Surrogate-model predictions

ML-predicted HSE06 gives a single F atom replacing O and one B atom in place of a host Hf atom on neighbouring sites in monoclinic HfO2 [P21/c] a binding energy (positive if they attract) (between neutral defects) of 5.4 eV. estimated HSE06 predicts that the first-neighbour pair formed by a single C atom replacing O and an interstitial Ti atom in rutile TiO2 [P42/mnm] has a fixed-charge binding energy for C_O(-2) + Ti_i(+4) → C_O–Ti_i(+2) of 1.52 eV. surrogate HSE06 predicts that Al on Hf's site next to a vacancy of Zr in HfZrO4 [Pc] (an ordered alloy) has a binding energy at E_F = the host's own trapped hole's level of 0.9 eV. ML-estimated HSE06 predicts that a Zn_Ge substitution beside C substituting for Ge in germanium has an energy lowering upon pairing, C_Ge(0) + Zn_Ge(-2) → C_Ge–Zn_Ge(-2) of 0.4 eV. ML-estimated HSE06 gives vanadium at an interstitial site neighboring a Zn vacancy in indium gallium zinc oxide [P2/m] (an ordered alloy) a complex binding energy for V_Zn^{0} + vanadium_i^{3+} → (V_Zn–vanadium_i)^{3+} (positive means attraction) of 2.54 eV. estimated HSE06 predicts that a single N atom replacing Se paired with a single F atom replacing Se at nearest-neighbour distance in 2H-WSe2 has a binding energy (positive if they attract) (between neutral defects) of 1.29 eV. ML-HSE06 gives a complex of interstitial Cu and interstitial Fe in zinc-blende GaP a fixed-charge binding energy for Cu_i(+1) + Fe_i(+1) → Cu_i–Fe_i(+2) of -0.11 eV. ML-estimated HSE06 gives interstitial Fe next to interstitial H in α-quartz SiO2 an equilibrium binding energy at mid-gap of 0.42 eV. ML-HSE06 gives P on the O sublattice paired with Ba at a site normally held by Si at nearest-neighbour distance in zircon-type HfSiO4 a binding energy with pair and constituents neutral of 4.06 eV. ML-HSE06 predicts that the Cu_Zr substitutional defect as a nearest neighbour of Nb occupying one Zr site in monoclinic ZrO2 [P21/c] has a binding energy (attraction positive) for Cu_Zr(+1) + Nb_Zr(+1) → Cu_Zr–Nb_Zr(+2) of 0.06 eV. estimated HSE06 predicts that the nearest-neighbour pair of Si substituting for Al and the O_i defect in wurtzite AlN [P63mc] has a pair binding energy at total charge +1 of 0.16 eV. ML-predicted HSE06 gives the Mg_Ti-Zn_Ti pair in tetragonal SrTiO3 a charge-conserving binding energy for Mg_Ti(-2) + Zn_Ti(0) → Mg_Ti–Zn_Ti(-2) of 0.22 eV. ML-estimated HSE06 predicts that chlorine on the sulfur site next to an extra, interstitial cobalt atom in sphalerite (ZnS) has a binding energy (positive if they attract) (between neutral defects) of 0.89 eV. ML-HSE06 gives a complex of a Be_Ca substitution and a Na_Ca substitution in fluorite CaF2 a binding energy with the Fermi level at the conduction band's bottom of -0.55 eV. ML-predicted HSE06 predicts that a single Li atom replacing Ga with Te substituting for As as its nearest neighbour in zinc-blende GaAs [F-43m] has a fixed-charge binding energy (q = 0) of 0.77 eV. ML-HSE06 predicts that the H_i-Li_i complex in 4H-SiC [P63mc] has a pair binding energy (H_i(+1) + Li_i(+1) → H_i–Li_i(+2)) of 0.1 eV. estimated HSE06 gives F substituting for O next to substitutional Fe on the Mg sublattice in rock-salt MgO a binding energy, neutral complex from neutral partners of 1.39 eV. ML-HSE06 predicts that fluorine substituting for silicon paired with a Si_i interstitial in diamond cubic Si [Fd-3m] has a binding energy (positive if they attract) (between neutral defects) of 4.17 eV. estimated HSE06 gives C on the Si sublattice immediately neighbouring Bi on the Si sublattice in zinc-blende SiGe [F-43m] (an ordered alloy) a binding energy (attraction positive) for Bi_Si(+1) + C_Si(0) → Bi_Si–C_Si(+1) of 0.2 eV. ML-predicted HSE06 predicts that a Na_Zn substitution paired with Ni at a Zn site in wurtzite ZnO [P63mc] has a binding energy (positive if they attract) (Fermi level at the conduction band's bottom) of 0.09 eV. ML-HSE06 gives Mg at a site normally held by Y and the V_O defect side by side in C-type Y2O3 a binding energy when E_F lies at the conduction band's bottom of -0.15 eV. ML-HSE06 gives interstitial Cu immediately neighbouring Na occupying one Sn site in litharge-type SnO a reaction energy gain for Na_Sn(-1) + Cu_i(+1) → Na_Sn–Cu_i(0) of 0.49 eV. ML-HSE06 gives Sc on the Al sublattice directly beside the C_Al substitutional defect in alpha-Al2O3 an energy gain upon C_Al(+3) + Sc_Al(0) → C_Al–Sc_Al(+3) of 0.61 eV. ML-estimated HSE06 gives the vanadium interstitial adjacent to C substituting for Cu in cuprite Cu2O a pairing energy (> 0 is attractive) for Fermi energy at the conduction band edge of 2.23 eV.